Estimates for ideal, clean interfaces

ML-estimated r²SCAN+rVV10 gives a CoPt(001)/BaCO3(101) junction (remark: this method failed a lab check: work of separation) a work of separation of 0.78 J/m².

ML-estimated r²SCAN+rVV10 gives Fm-3m TaC(100) on Fdd2 Ba3P4(100) (remark: this method failed a lab check: work of separation) a work of separation of 0.96 J/m².

ML-estimated r²SCAN+rVV10 gives an OsSb2(110)/Ca3PN(100) junction a work of separation of 1.54 J/m².

ML-estimated r²SCAN+rVV10 gives P63/mmc C(0001) on Fd-3m LaNi2(111) a work of separation of 1.17 J/m².

ML-estimated r²SCAN+rVV10 predicts that a Nb(100)/LaRh(010) junction has a work of separation of 2.39 J/m².

ML-estimated r²SCAN+rVV10 predicts that a cubic PbTiO3(110)/Li2S(110) junction has a work of separation of 1.4 J/m².

ML-estimated r²SCAN+rVV10 gives a CuAu3(110)/CaO2(001) junction (remark: this method failed a lab check: work of separation) a work of separation of 0.94 J/m².

ML-estimated r²SCAN+rVV10 gives P21/c MoO2(100) on P6/mmm YCu5(0001) a work of separation of 2.22 J/m².

ML-estimated r²SCAN+rVV10 gives a NbO(100)/Ba4Sb2O(001) junction (remark: this method failed a lab check: work of separation) a work of separation of 0.94 J/m².

ML-estimated r²SCAN+rVV10 gives Pnma SrRuO3(010) on Im-3m Cs(100) a work of separation of 1.7 J/m².

ML-estimated r²SCAN+rVV10 predicts that P-3m1 Ba5Ta4O15(0001) on P-3m1 CaMg2As2(0001) has a work of separation of 0.75 J/m².

ML-estimated r²SCAN+rVV10 gives a NbTe2(20-1)/Nb(110) junction a work of separation of 1.98 J/m².